1. TiZn3 on Si(111): ML-r²SCAN with HSE06 band edges (remark: this method failed a lab check) hole injection barrier 0.8 eV
2. triclinic CsSbS2 (space group P-1, #2): ML-r²SCAN + spin-orbit coupling Eg (r2SCAN+SOC) 2.2 eV
3. monoclinic Ca3Hf2GeN6 (space group C2/m, #12): ML-r²SCAN shifted to the HSE06 gap direct absorption coefficient at 589 nm 0 per μm
4. orthorhombic CdMoSeO6 (space group P21212, #18): ML-r²SCAN+U+rVV10 predicted hydrostatic deformation potential of the lowest direct gap (dE/d ln V) 1.5 eV